Machine-learning estimates, not calculations

Fm-3m Ir(110) on R-3m CuAlO2(11-20) | ML-r2SCAN+rVV10 (remark: this method failed a lab check: work of separation) | W_sep 2.28 J/m²
CoSi2(110) deposited on LuRh2(110) | ML-r2SCAN+rVV10 | W_sep 4.17 J/m²
Li(100) deposited on Pt2Ge3(100) | ML-r2SCAN+rVV10 | W_sep 2.43 J/m²
MoSi2(001) deposited on SrF2(110) | ML-r2SCAN+rVV10 (remark: this method failed a lab check: work of separation) | W_sep 0.56 J/m²
Zr5Si3(10-10) deposited on WS2(0001) | ML-r2SCAN+rVV10 (remark: this method failed a lab check: work of separation) | W_sep 1.74 J/m²
Pnma Ni3B(010) on Fm-3m TbAs(100) | ML-r2SCAN+rVV10 | W_sep 2.9 J/m²
Y(0001) on PbWO4(101) | ML-r2SCAN+rVV10 (remark: this method failed a lab check: a work of adhesion's change between two substrates) | W_sep 2.09 J/m²
Mo(110) on YAlO3(010) | ML-r2SCAN+rVV10 (remark: this method failed a lab check: a work of adhesion's change between two substrates) | W_sep 2.77 J/m²